Estimates for ideal, clean interfaces

At the ML-estimated r2SCAN+rVV10 level, a film of orthorhombic ZrTe₅(010) on wurtz-stannite AgCd₂GaS₄(010) (remark: this method failed a lab check: work of separation) shows a work of separation W_sep of 0.29 J m⁻².